Surrogate-model predictions

compound  space group  system  method  remark  result
zircon-type HfSiO$_4$  -  (Mg$_{\mathrm{Hf}}$–Ta$_{\mathrm{Hf}}$) defect complex  ML-hybrid DFT (HSE06)  -  pairing energy ((Mg$_{\mathrm{Hf}}$-Ta$_{\mathrm{Hf}}$)′′ from Mg$_{\mathrm{Hf}}$′′ + Ta$_{\mathrm{Hf}}^{×}$, energy cost of separating the pair) 0.07 eV
sinoite (Si$_2$N$_2$O)  -  (Mg$_{\mathrm{Si}}$–Ti$_{\mathrm{Si}}$) defect complex  ML-estimated hybrid DFT (HSE06)  -  pairing energy ((Mg$_{\mathrm{Si}}$-Ti$_{\mathrm{Si}}$)′ from Mg$_{\mathrm{Si}}$′ + Ti$_{\mathrm{Si}}^{×}$, energy cost of separating the pair) 0.44 eV
HfO$_2$  No. 14  interstitial N (N$_{\mathrm{i}}$) diffusion, monoclinic, 3+ charge state  surrogate DFT (r2SCAN)  -  migration barrier 1.86 eV
beta-Si3N4  P63/m  As on Si's site next to O on N's site  ML-estimated hybrid DFT (HSE06)  shallow levels aren't counted  (−2/0) defect level above the top of the valence band 4.44 eV
hexagonal La$_2$O$_3$  No. 164  (Si$_{\mathrm{O}}$–Zn$_{\mathrm{La}}$) defect complex  ML-hybrid DFT (HSE06)  shallow levels aren't counted  (−2/−1) defect level above the top of the valence band 3.64 eV
C  Fd-3m  Bi on C's site next to interstitial Mn  surrogate hybrid DFT (HSE06)  shallow levels aren't counted  (0/+1) defect level above the top of the valence band 3.06 eV
MgO  No. 225  (Cl$_{\mathrm{i}}$–Cu$_{\mathrm{i}}$) defect complex  ML-estimated hybrid DFT (HSE06)  -  pairing energy (E$_F$ = E$_v$ + E$_g$/2, energy cost of separating the pair) 0.54 eV
α-quartz SiO$_2$  -  (Si$_{\mathrm{O}}$–Na$_{\mathrm{i}}$) defect complex  ML-hybrid DFT (HSE06)  -  pairing energy (neutral defects, energy cost of separating the pair) 3.91 eV
zinc-blende GaP  -  (Se$_{\mathrm{P}}$–Li$_{\mathrm{i}}$) defect complex  ML-predicted hybrid DFT (HSE06)  -  pairing energy ((Se$_{\mathrm{P}}$-Li$_{\mathrm{i}}$)$^{×}$ from Se$_{\mathrm{P}}^{•}$ + Li$_{\mathrm{i}}^{•}$ + 2 e⁻, energy cost of separating the pair) -0.15 eV
rutile TiO2  P42/mnm  Be on Ti's site next to P on O's site  ML-estimated hybrid DFT (HSE06)  -  pairing energy (Fermi level at the host's own trapped hole's level, energy cost of separating the pair) 2.03 eV
3C-SiC  -  (Cr$_{\mathrm{Si}}$–Ga$_{\mathrm{Si}}$) defect complex  ML-estimated hybrid DFT (HSE06)  shallow levels aren't counted  (−1/0) defect level above the top of the valence band 1.25 eV
diamond-cubic Ge  Fd-3m  Al on Ge's site next to interstitial N  ML-predicted hybrid DFT (HSE06)  -  pairing energy ((Al$_{\mathrm{Ge}}$-N$_{\mathrm{i}}$)′ from Al$_{\mathrm{Ge}}$′ + N$_{\mathrm{i}}^{×}$, energy cost of separating the pair) 0.61 eV